1. amorphous SiO₂/HfO₂ stack with an oxide layer whose cations are 75% zirconium and 25% aluminum: ML-r2SCAN (remark: a learned potential made the glass; this method failed a lab check; the HfO2 is largely crystalline) change in threshold voltage -0.03 V
2. Ag2 P1 Se3 (P2₁2₁2₁, #19), F_Se defect: ML-r²SCAN with HSE06 band edges (remark: further charges may be stable) (1+/0) charge transition level above the VBM 0.8 eV
3. CuTe(001) (Pmmn) on top of CsHgF₃(100) (Pm3̄m): ML-r²SCAN+rVV10 with HSE06 band edges (remark: this method failed a lab check) Schottky barrier to the conduction band 1.1 eV
4. La2MgO2S2 (P-4m2): ML-r2SCAN compression modulus 78 GPa